Estimates, from a fitted model

# ML-estimated band gap [eV]; ML-estimated rigidity modulus [GPa]; ML-estimated formation enthalpy [eV/at.]; ML-estimated optical dielectric constant
Rb2Ba3(Ta2Se7)2 = 1.27, 14.6, -1.3, 7.3
ytterbium gallium selenide (YbGaSe₃) = 1.67, 19.6, -1.4, 6.8
Sm₂CuS₀.₂O₃.₈ [I4/mmm] = 2.24, 54, -3.0, 4.96
praseodymium lutetium vanadium oxide (Pr₀.₄Lu₀.₆VO₄) = 3.45, 48.4, -3.1, 3.98
Pb0.68Sr0.32S = 1.73, 29.1, -1.1, 9.2
BaGa2SiO0.06S5.94 = 3.76, 23.3, -1.3, 4.98
zirconium tin tungsten oxide (Zr₀.₉Sn₀.₁W₂O₈) = 3.98, 31.1, -2.6, 3.32
Au₀.₀₁Bi₂O₁.₄₁Se₁.₅₉ = 0.73, 26.3, -0.79, 15.5
NaBi0.01Ce0.99Ga4Se8 = 2.16, 18.2, -1.1, 5.8
W₂PdBi₂Sr₄O₁₅ = 2.13, 45.2, -2.3, 4.94
Ag2Zn0.04Mn0.96O3 = 1.24, 27.9, -1.0, 7.7
Te₈Sn₂Bi₃Al = 0.31, 17.6, -0.32, 26.3
potassium palladium sulfide (K₂Pd₃S₄) = 1.61, 10.2, -0.78, 6.4
ordered Ge₀.₂₅Sn₀.₇₅Se = 0.91, 17.0, -0.42, 15.7
Mo₀.₈₆W₀.₁₄S₀.₂₈Se₁.₇₂ = 1.63, 35.3, -0.78, 13.1
barium cadmium iron oxide (Ba₂CdFe₂O₆) = 2.07, 44.8, -2.2, 4.66
Zr₀.₆Te₅.₄Cl₂O₁₁ = 3.73, 20.6, -1.4, 4.43
CdCo2O4 = 1.71, 63, -1.3, 5.8
BaLi₁.₈Cs₀.₂SnS₄ = 3.11, 19.3, -1.4, 4.53
Cs2KSb = 1.17, 6.3, -0.54, 6.5
potassium manganese selenide (KMn₂Se₂) = 2.05, 14.1, -1.0, 5.3
Cs₂Si₂Se₅ = 2.84, 6.3, -1.0, 4.09
AgCdPS3 = 2.58, 16.9, -0.44, 6.2
Ba0.4Cd0.6S [Fm-3m] = 2.71, 24.1, -1.4, 5.7
europium magnesium selenide (Eu₂MgSe₃) [Pnma] = 2.14, 26.5, -2.0, 5.7
H4GeO4 = 6.06, 17.0, -1.4, 2.44
barium aluminum indium telluride (Ba₂AlInTe₅) = 1.50, 15.2, -1.2, 6.9
Ba₀.₉₅Sr₀.₀₅V₂Cu₃H₂O₁₀ [C2/m] = 2.10, 35.1, -1.9, 4.18
lithium manganese antimonide (LiMnSb) [P6₃mc] = 0.86, 23.6, -0.44, 10.6
iridium nickel sulfide (Ir₀.₄₀₂Ni₀.₂₆₈S₂) = 1.11, 51, -0.43, 11.5
Er₀.₇Lu₀.₃AsO₄ = 5.57, 61, -2.7, 3.28
calcium barium telluride (Ca₀.₅Ba₀.₅Te) = 3.30, 21.0, -2.0, 5.6